Machine-learning estimates, not calculations

Q: What does ML-estimated HSE06 give for Ge at a site normally held by W with a single W vacancy as its nearest neighbour in 2H-WSe2?
A: The binding energy (positive if they attract) (Ge_W(-1) + v_W(0) → Ge_W–v_W(-1)) is 0.68 eV.